Values estimated by a neural network for possibly hypothetical materials

crystal	theory	remark	electron barrier [eV]
VIr3 (111)/Sb2TeSe2 (0001) Schottky contact	ML-r²SCAN+rVV10 with HSE06 band edges	this method failed a lab check	-0.2
NdGa2 (10-11)/InGaSb2 (001) [zincblende (100)] Schottky contact	ML-r²SCAN+rVV10 with HSE06 band edges	this method failed a lab check; 4f levels left out	0.1